Learned estimates of DFT results for known or invented materials

[ML-r²SCAN+rVV10] amorphous Ge50S5Te45 (remark: a learned potential made the glass): per-atom formation energy = 0.1 eV/atom